yttrium lutetium oxide YLuO3 (Pnma, orthorhombic), (201) slab, from the bulk band edges
functional: ML-HSE06
valence band maximum below the vacuum level: 6.4 eV

La6O12S(21-31) surface (R-3, rhombohedral), from the bulk band edges
functional: ML-r2SCAN
valence band maximum below the vacuum level: 5.5 eV

lanthanum thorium oxide La2Th2O7 (R-3m, rhombohedral), (10-11) slab, from the bulk band edges
functional: ML-r2SCAN
valence band maximum below the vacuum level: 5.6 eV

magnesium iron iodide MgFe2I8 (C2/m, monoclinic), (11-2) slab, from the bulk band edges
functional: ML-r2SCAN+U
valence band maximum below the vacuum level: 6.6 eV